Machine-learning estimates, not calculations

{"compound": "Fe(110) deposited on ZrC(110)", "method": "surrogate r2SCAN+rVV10", "remark": "this method has passed no lab check, and failed one on pairs that react", "work of separation [J/m²]": 4.5}
{"compound": "YCuS2(100) (Pnma)/GdInO3(10-10) (P63cm) stack", "method": "surrogate r2SCAN+rVV10", "work of separation [J/m²]": 1.3}
{"compound": "Ir3Si(101) (I4/mcm)/IrGe4(0001) (P3121) stack", "method": "surrogate r2SCAN+rVV10", "work of separation [J/m²]": 3.5}
{"compound": "YSi2(103) (I41/amd)/NiB(111) (Cmcm) stack", "method": "surrogate r2SCAN+rVV10", "work of separation [J/m²]": 2.2}
{"compound": "Mg(0001) on VSi2(11−21) (C40 structure)", "method": "surrogate r2SCAN+rVV10", "remark": "this method has passed no lab check, and failed one on pairs that react", "work of separation [J/m²]": 1.9}
{"compound": "Sc5Si3(10-10) (P63/mcm)/Pt3Ge(112) (I4/mcm) stack", "method": "surrogate r2SCAN+rVV10", "work of separation [J/m²]": 4.6}
{"compound": "GdTaO4(010) (P2/c)/Pr2O2S(0001) (P-3m1) stack", "method": "surrogate r2SCAN+rVV10", "work of separation [J/m²]": 1.3}
{"compound": "Pm-3m VRh3(110) on R-3m RbSmO2(10-14)", "method": "surrogate r2SCAN+rVV10", "remark": "this method failed a lab check: work of separation", "work of separation [J/m²]": 1.6}
{"compound": "Ge(111) (Fd-3m)/Sr4P2O(001) (I4/mmm) stack", "method": "surrogate r2SCAN+rVV10", "work of separation [J/m²]": 1}
{"compound": "Ge2Sb2Te5(0001) (P-3m1)/InSiTe3(0001) (P-31m) stack", "method": "surrogate r2SCAN+rVV10", "work of separation [J/m²]": 0.3}
{"compound": "Cmcm YGe3(010) on Pbcn FeAl3Si2(001)", "method": "surrogate r2SCAN+rVV10", "work of separation [J/m²]": 2.5}
{"compound": "Ta2Se3(10-1) (P21/m)/P2O5(100) (Pnma) stack", "method": "surrogate r2SCAN+rVV10", "remark": "this method failed a lab check: work of separation", "work of separation [J/m²]": 0.2}
{"compound": "Li(110) (Im-3m)/RbHoO2(10-14) (R-3m) stack", "method": "surrogate r2SCAN+rVV10", "remark": "this method failed a lab check: work of separation", "work of separation [J/m²]": 0.8}
{"compound": "PbTe(110) (Fm-3m)/SrTiO3(110) (Pm-3m) stack", "method": "surrogate r2SCAN+rVV10", "work of separation [J/m²]": 0.5}
{"compound": "TaO2(100) (P42/mnm)/PaAs(100) (Fm-3m) stack", "method": "surrogate r2SCAN+rVV10", "work of separation [J/m²]": 1.7}
{"compound": "LaSn3(100) (Pm-3m)/SrY2O4(001) (Pnma) stack", "method": "surrogate r2SCAN+rVV10", "remark": "this method failed a lab check: work of separation", "work of separation [J/m²]": 1.2}